Calculated results with some random noise added

* AlN, C_N-Li_Al associate: approximate hybrid DFT (HSE06) (remark: C_N–Li_Al(+3) can rearrange into a lower defect; C_N–Li_Al(+2) has rearranged away from the named sites; C_N–Li_Al can rearrange into a lower defect) charge-state transition level (2+/3+) under the CBM 4.21 eV
* monoclinic Ga2O3, C_O-Si_Ga associate: approximate hybrid DFT (HSE06) charge-state transition level (0/+) under the CBM 0.93 eV
* monoclinic HfO2 (P2_1/c), S_O-Li_i associate: approximate hybrid DFT (HSE06) (remark: S_O–Li_i(+5) may not be converged; a level of S_O–Li_i may be missing) charge-state transition level (3+/5+) referenced to the VBM 2.02 eV
* hexagonal La2O3, N_O-V_O associate: approximate hybrid DFT (HSE06) (remark: a level of N_O–v_O may be missing) charge-state transition level (3−/2−) referenced to the VBM 5.32 eV
* bixbyite In2O3, Hf_In-V_In associate: approximate hybrid DFT (HSE06) (remark: the host may rearrange around Hf_In–v_In(+1)) binding energy of the complex (Hf_In• + V_In× -> (Hf_In-V_In)•, positive = bound) 0.48 eV
* GaAs, As_Ga-Si_Ga associate: approximate hybrid DFT (HSE06) binding energy of the complex (As_Ga× + Si_Ga• -> (As_Ga-Si_Ga)•, positive = bound) -0.44 eV
* Si, Pt_Si-C_i associate: approximate hybrid DFT (HSE06) (remark: Pt_Si–C_i can rearrange into a lower defect) binding energy of the complex (Pt_Si′ + C_i× -> (Pt_Si-C_i)′, positive = bound) 1.36 eV
* monoclinic ZrO2, C_O-Ge_Zr associate: approximate hybrid DFT (HSE06) charge-state transition level (2+/4+) referenced to the VBM 2.24 eV
* alpha-quartz SiO2 (P3_221), Al_Si-Zr_Si associate: approximate hybrid DFT (HSE06) (remark: the host may rearrange around Al_Si–Zr_Si(+1)) charge-state transition level (0/+) under the CBM 7.29 eV
* beta-Si3N4, Ge_Si-Si_N associate: approximate hybrid DFT (HSE06) (remark: some electrons of Ge_Si–Si_N(-3) may be the host's own; Ge_Si–Si_N can rearrange into a lower defect) charge-state transition level (3−/−) referenced to the VBM 5.38 eV
* GaN, migration of the Ti interstitial, charge state +3, unpaired electrons: 1: approximate DFT (r2SCAN) migration barrier in the (0 0 1) plane 1.83 eV
* Au, vacancy-mediated Zr diffusion on the Au sublattice: approximate DFT (r2SCAN) barrier to long-range migration in three dimensions 0.99 eV